# Approximate values from a learned model for known or invented materials

film of Fe₂B on AlN(0001)
functional: ML-r2SCAN with HSE06 band edges
remark: this method failed a lab check
n-type Schottky barrier: 2.68 eV

film of MgAu on InAlAs₂(001)
functional: ML-r2SCAN with HSE06 band edges
remark: this method failed a lab check
n-type Schottky barrier: 0.53 eV

film of α-FeSi₂ on AlN(0001̄)
functional: ML-r2SCAN with HSE06 band edges
remark: this method failed a lab check
n-type Schottky barrier: 1.00 eV

film of AuSn on Cd₂SeTe(001)
functional: ML-r2SCAN with HSE06 band edges
remark: this method failed a lab check
n-type Schottky barrier: 0.04 eV